ML estimates for real and hypothetical materials (not first-principles results):

When NiP on AlSb(001) is calculated with ML-r²SCAN, the interface energy is 0.88 J m-2.

We ran ML-r²SCAN on diamond(100) with a V3Sn overlayer and found that its interface energy is 3.39 J m-2.

We ran ML-r²SCAN on Si(100) with a RhGe overlayer and found that its interface energy is 0.41 J m-2.

We ran ML-r²SCAN on CaGe on c-BN(001) and found that its interface energy is 3.43 J m-2.

When GaAs(100) with an IrTe2 overlayer is calculated with ML-r²SCAN, the interface energy is 0.71 J m-2.

We ran ML-r²SCAN on Sn on AlGaSb2(001) and found that its interface energy is 0.28 J m-2.

We ran ML-r²SCAN on InGaAs2(001) with a Sc5Sn3 overlayer and found that its interface energy is -0.84 J m-2.

When Si(110) with a Nb3Ga overlayer, with Ge segregated at the interface is calculated with ML-r²SCAN, the interface energy is 0.27 J m-2.

When NiSi2 on GaP(001) is calculated with ML-r²SCAN, the interface energy is 0.70 J m-2.

We ran ML-r²SCAN on HfGa3 on Si(111), with segregated Sn and found that its interface energy is 1.05 J m-2.

We ran ML-r²SCAN on Si(111) with a ScIn3 overlayer and found that its interface energy is 0.59 J m-2.

When β-Ga2O3(100) with a Ta2C overlayer is calculated with ML-r²SCAN, the interface energy is -0.19 J m-2.

When Ga2AsP(001) with a Rh3Te2 overlayer is calculated with ML-r²SCAN, the interface energy is 0.44 J m-2.

We ran ML-r²SCAN on AlGaAs2(110) with a ScNiGa2 overlayer and found that its interface energy is 0.62 J m-2.

When ZnO(000-1) with a MgPd overlayer is calculated with ML-r²SCAN, the interface energy is -0.87 J m-2.

We ran ML-r²SCAN on AlAs(110) with a BeAu overlayer and found that its interface energy is 0.86 J m-2.

We ran ML-r²SCAN on O-terminated diamond(100) with a WB overlayer and found that its interface energy is -1.06 J m-2.

We ran ML-r²SCAN on c-BN(110) with a VIr3 overlayer and found that its interface energy is 4.14 J m-2.

We ran ML-r²SCAN on GaAs(100) with a MgAu overlayer and found that its interface energy is 0.73 J m-2.

When α-Ga2O3(0001) with a VRh3 overlayer is calculated with ML-r²SCAN, the interface energy is 1.64 J m-2.

When InAs(100) with a PtSn4 overlayer is calculated with ML-r²SCAN, the interface energy is 0.59 J m-2.

When HfB2 on InP(001) is calculated with ML-r²SCAN, the interface energy is 1.56 J m-2.

When diamond(100) with a Mo3Ga overlayer is calculated with ML-r²SCAN, the interface energy is 4.32 J m-2.

We ran ML-r²SCAN on GaN(10-10) with a Zn overlayer and found that its interface energy is 1.23 J m-2.